Values estimated by a neural network for known or invented materials:

Calculations on RbLi₂TaTe₄ [No. 40] with ML-r2SCAN and r2SCAN+rVV10 yield a static relative permittivity of 7.7.